These calculated values have been blurred a little, so none is exact.

Turning to As for Ge in the film (site 4, with 4 Ti, 1 Ge and 2 Si as neighbours) at a contact of amorphous Ti0.62(Si,Ge)0.38 on Si0.5Ge0.5, sample 1, the approximate r2SCAN (VASP, unrelaxed) electron injection barrier shift amounts to about -0.09 eV.
The predicted conduction band step from FeAs2 to RbDyO2 for the rhombohedral RbDyO2 (0001)/loellingite FeAs2 (001) heterojunction (remark: 4f levels left out), using approximate r2SCAN+rVV10 with HSE06 band edges, is 2.92 eV.
For the E(1+/0) - E_VBM of the Ge–Zn complex (Ge(Al)–Zn(Al)) in wurtzite aluminum nitride, approximate DFT (r2SCAN) yields about -0.07 eV.
Applied to the La–Si complex (La(Hf)–Si(Hf)) in baddeleyite-type hafnium oxide, approximate DFT (r2SCAN) gives the E(0/1-) - E_VBM as 1.13 eV.
Approximate DFT (r2SCAN) predicts the segregation energy E_seg from the In0.5Ga0.5As interior for the Bi-for-As or Bi-for-P substitution at the heterointerface of In0.5Ga0.5As on (001)-oriented InP (0.72×10¹⁴ per cm²) to be about 0.01 eV.
